crystal, space group, system, theory, remark, result
glassy Si₄₈N₃₇H₁₅ (2.243 g/cm3), -, -, ML-r2SCAN+rVV10, a learned potential made the glass, Young's modulus 122 GPa
Sr₂YBiSe₅, C2/m, -, ML-DFT (r2SCAN), -, formation energy per atom -1.79 eV/atom
In0.125Ga0.875As/MgS on In0.1875Ga0.8125P(110), -, -, ML-HSE06 + spin-orbit coupling, this method failed a lab check, valence band discontinuity ΔEv (positive if higher in In₀.₁₂₅Ga₀.₈₇₅As) 2.54 eV
cubic beryllium selenide (100)/rhombohedral RbTmS₂(0001) interface, -, -, ML-r2SCAN+rVV10 with HSE06 band edges, 4f levels left out, valence band discontinuity ΔEv (positive if higher in BeSe) -2.49 eV
Bi(0001) on B-ended VB2(0001) (aluminium diboride structure), -, -, ML-r2SCAN+rVV10, this method failed a lab check, interface separation energy 1.02 J m⁻²
Pt3Sn(111) on CaF2(110) (fluorite structure), -, -, ML-r2SCAN+rVV10 with HSE06 band edges, -, Ec − EF at the interface 4.92 eV
CrO₃, Pbcn, (010) facet, ML-DFT (PBEsol), -, ionization potential 8.72 eV
amorphous La25Si46Te29, -, -, ML-r2SCAN+rVV10, a learned potential made the glass, density 5.11 g/cm3